Surrogate-model predictions (not simulated directly).

At the ML-HSE06 + spin-orbit coupling level, the interface of Al₀.₇₅In₀.₂₅Sb with Mg₀.₅Zn₀.₅Te (substrate: GaSb(001)) (remark: this method failed a lab check) shows a valence band offset (In₀.₂₅Al₀.₇₅Sb relative to Zn₀.₅Mg₀.₅Te) of 0.91 eV.
According to ML-r2SCAN meta-GGA, Pd₂IrLa₃ [C2/m] has a plasma frequency of 3.31 eV.